# Machine-learning estimates for possibly hypothetical materials

When Al2Sn5Se3S6 [Cmc21] is calculated with ML-r²SCAN+rVV10, quasi-harmonic to first order, the direction-averaged linear expansion coefficient αL(300 K) computed with the r2SCAN functional is 12.8 ×10⁻⁶ K⁻¹. We ran ML-r²SCAN+D3 on amorphous Ga3Ge11Sb13Se73 (remark: a learned potential made the glass) and found that its formation energy per atom (ΔEf) is -0.13 eV/atom.